Neither calculated nor measured, every value below is a machine-learned model's estimate of what the named method would find. Some random noise has been added.

With ML-estimated r²SCAN, the interface segregation energy (referenced to the dopant inside the semiconductor, negative if the best interface site attracts it) for a substitutional magnesium atom where HfN meets Si(001) (remark: an idealized interface) is -3.09 eV.
For reference, the ML-estimated HSE06 E_bind for neutral pair from neutral constituents (positive means attraction) for interstitial B next to interstitial Mn in cubic BAs (F-43m) is 1.33 eV.
If ML-estimated HSE06 is used for F at an interstitial site paired with vanadium at an interstitial site in rutile titanium(IV) oxide, the resulting binding energy (positive if they attract) (between neutral defects) is 3.5 eV.
The ML-estimated HSE06 data give the binding energy for neutral pair from neutral constituents (positive = bound) for the Ba_Si-Al_i associate in Si-I as 2.87 eV.
Within the ML-estimated HSE06 approximation, the binding energy of the complex for neutral pair from neutral constituents (positive = bound) for the Se–Sc complex (Se_S–Sc_i) in molybdenite (molybdenum disulphide) (P63/mmc) takes the value 0.1 eV.
ML-estimated HSE06 pair binding energy (positive = bound) for neutral pair from neutral constituents for a monovacancy neighboring a substitutional Fe dopant in Si-I: 2.1 eV.
This section concerns the interface between Ru(0001) and YF₃(001) containing sulfur at 6.9 atoms per nm² (remark: not checked against measurements), whose relaxed separation work in ML-estimated r²SCAN is 0.30 J/m².
For Rh(111) on Si-terminated La₂SiO₅(010) with an amount of fluorine equivalent to 0.80 ML where the two meet (remark: this method failed a lab check: a work of adhesion's change between two substrates), the ML-estimated r²SCAN+rVV10 work of separation (relaxed separated slabs minus the joined interface, per unit area, with the impurity on its preferred side) is about 1.4 J/m².
